Surrogate-model predictions for possibly hypothetical materials

[ML-r2SCAN+rVV10 with HSE06 band edges] LiI(100) [Fm-3m] grown on InP(110) [F-43m]: VBO (LiI − InP) = -1.0 eV
[ML-r2SCAN+rVV10 with HSE06 band edges] Pnma BaCO3(001) on Pnma Sr2Sn(100): VBO (BaCO3 − Sr2Sn) = -5.2 eV